Machine-learning estimates, not calculations

Calculations on Ge3N4 (10-10) [P31c]/SrSnO3 (001) [Pnma] with ML-predicted r2SCAN+rVV10 yield an ideal work of separation of 1.98 J m-2.
With ML-predicted r2SCAN+rVV10, we obtain for HfMo2 (110) [Fd-3m]/TaIr3 (110) [Pm-3m] an ideal work of separation of 6.33 J m-2.
With ML-predicted r2SCAN+rVV10, we obtain for Ag2SeO4 (111) [Fddd]/CaO2 (001) [I4/mmm] an ideal work of separation of 0.57 J m-2.
Calculations on Hf3Te2 (001) [I4/mmm]/SrMoO4 (001) [I41/a] with ML-predicted r2SCAN+rVV10 (remark: this method failed a lab check: work of separation) yield an ideal work of separation of 0.42 J m-2.